Ga1 Hf2 Pd2 Sb1 (Imm2) | ML-r²SCAN | hole mass: 0.67 m_e
copper metaphosphate (CuP2O6) (P-1) | ML-r²SCAN | formation energy: -1.97 eV/atom